According to ML-r2SCAN+U, monoclinic aluminum gold oxide AlAuO3 [P21/m] (temperature: 300 K) has an isotopically pure lattice thermal conductivity of 30 W/m·K. At the ML-DFT (r2SCAN) level, orthorhombic rubidium thallium selenide RbTlSe3 [Cmc21] (temperature: 300 K) shows an isotopically pure lattice thermal conductivity of 0.4 W/m·K.